Values estimated by a neural network for real and hypothetical materials (not simulated directly)

ML-r2SCAN+rVV10 gives ZnMoS4 (space group I-4) a conduction-band effective mass of 1.03 m0.

ML-r2SCAN predicts that BaEr2Si3O10 (space group P2_1/m) has a conduction-band effective mass of 0.48 m0.

ML-r2SCAN+rVV10 gives ordered CaTe0.75S0.25 (space group P2/c) a conduction-band effective mass of 0.41 m0.

ML-r2SCAN+rVV10 predicts that LiAu3ZrTe4 (space group P-43m) has a conduction-band effective mass of 0.32 m0.

ML-r2SCAN+rVV10 predicts that AlRhSe4F2 (space group P3m1) has a conduction-band effective mass of 0.53 m0.

ML-r2SCAN gives ZrMo6O20 (space group C2) a conduction-band effective mass of 2.9 m0.

ML-r2SCAN+rVV10 gives KAsS4 (space group Pc) a conduction-band effective mass of 1.52 m0.

ML-r2SCAN gives BaCaO2 (space group P4/mmm) a conduction-band effective mass of 0.54 m0.

ML-r2SCAN+rVV10 gives Rb4Na2Ti3Se3S6 (space group P6_3/m) a conduction-band effective mass of 2.9 m0.

ML-r2SCAN gives SrBi2HfO6 (space group P2_1/c) a conduction-band effective mass of 0.76 m0.

ML-r2SCAN predicts that BeAl2SnN4 (space group C222) has a conduction-band effective mass of 0.32 m0.

ML-r2SCAN gives lead arsenite (space group P2_1/c) a conduction-band effective mass of 1.10 m0.

ML-r2SCAN+rVV10 predicts that Tl2MnCl4F2 (space group C2/m) has a conduction-band effective mass of 2.51 m0.

ML-r2SCAN gives Hf2(PO4)2(SO4) (space group Cc) a conduction-band effective mass of 6.8 m0.

ML-r2SCAN gives Cu2Zn7O9 (space group P2/c) a conduction-band effective mass of 3.2 m0.

ML-r2SCAN+rVV10 predicts that RbLuZnS3 (space group Cmcm) has a conduction-band effective mass of 0.62 m0.